Approximate values from a learned model for possibly hypothetical materials:

According to ML-r2SCAN, the Ti$_{2}$AlN/GaSb(001) interface has an interface energy of 0.0 J/m2.
At the ML-r2SCAN level, the CoSi/In$_{2}$AsP(001) interface shows an interface energy of 1.6 J/m2.
At the ML-r2SCAN level, the RhSn/Si(111) interface shows an interface energy of 0.0 J/m2.
According to ML-r2SCAN, the BeCu/Cd$_{2}$SeTe(001) interface has an interface energy of 1.1 J/m2.
According to ML-r2SCAN, the YNi$_{3}$/β-Ga$_{2}$O$_{3}$($\bar{2}$01) interface has an interface energy of -2.9 J/m2.
At the ML-r2SCAN level, the TiB/AlN(10$\bar{1}$0) interface shows an interface energy of 2.5 J/m2.
According to ML-r2SCAN, the Er$_{3}$Si$_{5}$/InAs(001) interface has an interface energy of 0.1 J/m2.
At the ML-r2SCAN level, ScGa2 on Si(001) shows an interface energy of 0.7 J/m2.
According to ML-r2SCAN, the IrTe$_{2}$/diamond(001) interface has an interface energy of 4.3 J/m2.
At the ML-r2SCAN level, the HfPd$_{3}$/Si(110) interface shows an interface energy of 0.8 J/m2.
According to ML-r2SCAN, the PdGe/BAs(001) interface has an interface energy of 0.8 J/m2.
At the ML-r2SCAN level, the RuSb/Si(001) interface, with interfacial H shows an interface energy of 0.2 J/m2.
According to ML-r2SCAN, the NbAu$_{2}$/AlGaN$_{2}$(000$\bar{1}$) interface has an interface energy of 1.7 J/m2.
According to ML-r2SCAN, the RhIn/Ge(111) interface has an interface energy of 0.5 J/m2.
According to ML-r2SCAN, the Pd$_{5}$B$_{2}$/CdTe(110) interface has an interface energy of 0.6 J/m2.
At the ML-r2SCAN level, the PtAl$_{2}$/Si(111) interface shows an interface energy of 0.8 J/m2.
According to ML-r2SCAN, the ScH$_{2}$/GaN(000$\bar{1}$) interface has an interface energy of -0.4 J/m2.
At the ML-r2SCAN level, the Ti$_{2}$Pd/GaSb(110) interface shows an interface energy of 0.3 J/m2.
At the ML-r2SCAN level, the ScB$_{12}$/CdZnTe$_{2}$(110) interface shows an interface energy of 1.7 J/m2.
At the ML-r2SCAN level, the CuGa$_{2}$/4H-SiC(0001) interface shows an interface energy of 1.4 J/m2.
At the ML-r2SCAN level, the ZrNi$_{2}$Ga/Ga$_{2}$AsSb(110) interface shows an interface energy of 0.4 J/m2.
According to ML-r2SCAN, the ZrRuSi/Si(001) interface has an interface energy of 1.1 J/m2.
At the ML-r2SCAN level, ScB2 on Ge(110) shows an interface energy of 1.1 J/m2.
According to ML-r2SCAN, the Nb/β-Ga$_{2}$O$_{3}$(001) interface has an interface energy of -1.2 J/m2.